Machine-learning estimates for real and hypothetical materials.

[ML-DFT (r2SCAN)] amorphous Te47Al45Si8 oxide (remark: a learned potential made the glass): zero-frequency dielectric constant = 12
[ML-DFT (r2SCAN)] Gd₂BiO₂ (space group I4/mmm), Bi–Gd antisite pair, charge: 0: formation energy of a pair of neighbouring anti-site defects = 7.8 eV
[ML-DFT (r2SCAN)] Y₇Sc₃O₁₀Cl₁₀ (space group Pm): ε∞ (r2SCAN) = 3.6
[ML-r2SCAN with HSE06 band edges] IrTe₂ on an InAlP₂(110) substrate (remark: this method failed a lab check): n-type Schottky barrier = 1.3 eV
[ML-DFT (r2SCAN)] ThAu₃Pd₂ (space group C2/m): predicted bandgap energy = 0.0 eV
[ML-r2SCAN and r2SCAN+rVV10] SrPb₄Se₅ (space group I4/mmm): ε∞ = 14
[ML-r2SCAN+rVV10] C₁₅H₁₆N₂ (space group P1̄): mh* = 8 m0
[ML-HSE06 with spin–orbit coupling] CdTe/MgS₁₋ₓTeₓ (x = 0.5625) heterojunction, (001) orientation, at the in-plane lattice constant of CdS₀.₅Te₀.₅ (remark: this method failed a lab check): conduction band discontinuity ΔEc (positive if higher in MgS₀.₄₃₇₅Te₀.₅₆₂₅) = 0.7 eV
[ML-DFT (r2SCAN)] Sr2Hf2Ge2N (space group C2/m): compression modulus = 70 GPa
[ML-DFT (r2SCAN)] amorphous ZrO₂/crystalline Ti₃MoC₄ interface, interfacial oxygen 4.5 nm⁻² (remark: a learned potential made the glass; this method failed a lab check): effective work function of the metal on the dielectric = 3.8 eV
[ML-r2SCAN+rVV10 with HSE06 band edges] Ba₂OTe (space group P4/nmm), substitutional N impurity at the O site, under the most favorable growth conditions for the defect (remark: further charges may be stable): formation energy with the Fermi level at midgap = 1.4 eV
[ML-r2SCAN+rVV10] bilayer CrSbS3 (remark: this method failed a lab check): work of separation = 0.33 J/m2
[ML-hybrid DFT (HSE06)] Nd₂Ta₃Sn₉Br₂F₃₇ (space group Fmmm) (remark: 4f levels left out): predicted bandgap energy = 3.8 eV
[ML-r2SCAN+rVV10] Si₂N₂O(100) (Cmc2₁)/BaMoO₄(101) (I4₁/a) interface, coincidence cell 2 (remark: this method failed a lab check): work of separation = 1.4 J/m2
[ML-r2SCAN+rVV10 with HSE06 band edges] MgF₂(101) covered by Ru(0001): n-type Schottky barrier = 3.4 eV
[ML-DFT (r2SCAN)] K₃HS₂O₈ (space group C2/c): mh* = 16 m0
[ML-HSE06 with spin–orbit coupling] CdₓMg₁₋ₓTe (x = 0.625)/Hg₀.₅Cd₀.₅Se₀.₀₆₂₅Te₀.₉₃₇₅ heterojunction, (001) orientation, at the in-plane lattice constant of CdTe (remark: this method failed a lab check): conduction band discontinuity ΔEc (positive if higher in Hg₀.₅Cd₀.₅Se₀.₀₆₂₅Te₀.₉₃₇₅) = -1.0 eV
[ML-RPBE] Ti₂SiN (space group P6₃/mmc), (101̄0) slab: E_ads(C) from RPBE = 2.4 eV
[ML-HSEsol] Zn₁₁Hg₄SnS₁₆ (space group I4̄2m): predicted bandgap energy = 1.0 eV
[ML-r2SCAN+rVV10] C14H19BO4 (space group P21): compression modulus = 12 GPa
[ML-DFT (r2SCAN)] KNaTiF₆ (space group Pnma): conduction-band effective mass = 41 m0
[ML-r2SCAN with HSE06 band edges] NiTiN₂ (space group P4/nmm), interstitial Ti (remark: further charges may be stable): (0/+) level relative to the valence band maximum = 1.1 eV
[ML-r2SCAN+rVV10] P21/m Nb2Se3(10-1) on P31c Ge3N4(10-10) (remark: this method failed a lab check): work of separation = 0.8 J/m2
[ML-hybrid DFT (HSE06)] Rb₂Li₂ZrSe₄ (space group I4̄2m): predicted bandgap energy = 3.5 eV
[ML-r2SCAN+rVV10 with HSE06 band edges] SnO(001) covered by Pd(001): n-type Schottky barrier = 0.0 eV
[ML-DFT (r2SCAN)] Mn₄MoAl (space group Amm2), (010) slab: workfunction = 4.3 eV
[ML-DFT (r2SCAN)] amorphous Al₂O₃/crystalline TaWN₂ interface (remark: a learned potential made the glass; this method failed a lab check): effective work function of the metal on the dielectric = 4.8 eV
[ML-DFT (r2SCAN)] pyrite-type MgO₂ (remark: without LO-TO splitting): top zone-centre optical mode = 880 cm⁻¹
[ML-hybrid DFT (HSE06)] Na6Al3P4Se12S3 (space group P1): predicted bandgap energy = 2.8 eV
[ML-hybrid DFT (HSE06)] Ta₂O₅ (space group C2/c), substitutional W impurity at the Ta site (remark: further charges may be stable): (0/+) level relative to the valence band maximum = 3.6 eV
[ML-hybrid DFT (HSE06)] Ba₃Sr₃Ta₂W₇O₃₂ (space group P4̄2c): ε∞ = 3.1
[ML-DFT (r2SCAN)] MnZrO3 (space group R32): compression modulus = 170 GPa